Learned estimates of DFT results for possibly hypothetical materials

## amorphous Co79B11H10 at 2.249 g/cm³
ML-r2SCAN+rVV10 results
remark: a learned potential made the glass
average distance between bonded atoms: 2.238 angstrom

## Fe82Cu12Nb3Ti3 glass
ML-r2SCAN results
remark: a learned potential made the glass
average distance between bonded atoms: 2.614 angstrom

## amorphous Si0.5C0.13N0.37 (density 2.338 g/cm³)
ML-r2SCAN+rVV10 results
remark: a learned potential made the glass
average distance between bonded atoms: 1.856 angstrom

## amorphous Al2O3-HfO2-CaO-GeO2 (20.8 mol% HfO2, 9.6 mol% CaO and 9.6 mol% GeO2, balance Al2O3)
ML-r2SCAN+rVV10 results
remark: a learned potential made the glass
average distance between bonded atoms: 1.907 angstrom

## amorphous Nb2O5-Ta2O5 (38 mol% Ta2O5, balance Nb2O5)
ML-r2SCAN+rVV10 results
remark: a learned potential made the glass
average distance between bonded atoms: 1.956 angstrom

## amorphous In2O3-MgO-ZnO-Ga2O3 (22.6 mol% MgO, 16.1 mol% ZnO and 1.6 mol% Ga2O3, balance In2O3)
ML-r2SCAN+rVV10 results
remark: a learned potential made the glass
average distance between bonded atoms: 2.124 angstrom

## amorphous Ge56Sb44
ML-r2SCAN+rVV10 results
remark: a learned potential made the glass
average distance between bonded atoms: 2.673 angstrom

## amorphous Al2O3-CaO (49.6 mol% CaO, balance Al2O3)
ML-r2SCAN+rVV10 results
remark: a learned potential made the glass
average distance between bonded atoms: 2.040 angstrom

## amorphous H42Hf30B28 oxynitride with 26% N
ML-r2SCAN+rVV10 results
remark: a learned potential made the glass
average distance between bonded atoms: 1.860 angstrom

## amorphous Si78La16B6 oxynitride with 76% N
ML-r2SCAN+rVV10 results
remark: a learned potential made the glass
average distance between bonded atoms: 1.929 angstrom

## amorphous Fe39P32Hf15Si14
ML-r2SCAN results
remark: a learned potential made the glass
average distance between bonded atoms: 2.590 angstrom

## amorphous W68Fe32
ML-r2SCAN results
remark: a learned potential made the glass
average distance between bonded atoms: 2.785 angstrom

## amorphous Si0.82Ge0.18O2
ML-r2SCAN+rVV10 results
remark: a learned potential made the glass
average distance between bonded atoms: 1.641 angstrom

## W59B20Fe13Ta8 glass
ML-r2SCAN results
remark: a learned potential made the glass
average distance between bonded atoms: 2.704 angstrom

## amorphous Al2O3-La2O3-B2O3 (27 mol% La2O3 and 10 mol% B2O3, balance Al2O3)
ML-r2SCAN+rVV10 results
remark: a learned potential made the glass
average distance between bonded atoms: 2.052 angstrom

## amorphous Se57As22Si14Ge7
ML-r2SCAN+rVV10 results
remark: a learned potential made the glass
average distance between bonded atoms: 2.371 angstrom

## amorphous La72H16N12 at 2.310 g/cm³
ML-r2SCAN+rVV10 results
remark: a learned potential made the glass
average distance between bonded atoms: 2.854 angstrom

## amorphous Hf63Al37 oxynitride with 28% N
ML-r2SCAN+rVV10 results
remark: a learned potential made the glass
average distance between bonded atoms: 2.037 angstrom

## Fe84Ta11Ge5 glass
ML-r2SCAN results
remark: a learned potential made the glass
average distance between bonded atoms: 2.638 angstrom

## amorphous CaO-TeO2-Bi2O3-Nb2O5 (26.4 mol% TeO2, 7.5 mol% Bi2O3 and 7.5 mol% Nb2O5, balance CaO)
ML-r2SCAN+rVV10 results
remark: a learned potential made the glass
average distance between bonded atoms: 2.231 angstrom

## amorphous ZnO-MgO-Ga2O3-In2O3 (13.4 mol% MgO, 6.1 mol% Ga2O3 and 5.6 mol% In2O3, balance ZnO)
ML-r2SCAN+rVV10 results
remark: a learned potential made the glass
average distance between bonded atoms: 1.995 angstrom

## amorphous Mg0.89Si0.11O0.18N0.62
ML-r2SCAN+rVV10 results
remark: a learned potential made the glass
average distance between bonded atoms: 2.182 angstrom

## Co58B30In12 glass
ML-r2SCAN results
remark: a learned potential made the glass
average distance between bonded atoms: 2.415 angstrom

## amorphous Sc2O3-Nb2O5-HfO2 (39.6 mol% Nb2O5 and 19.8 mol% HfO2, balance Sc2O3)
ML-r2SCAN+rVV10 results
remark: a learned potential made the glass
average distance between bonded atoms: 2.054 angstrom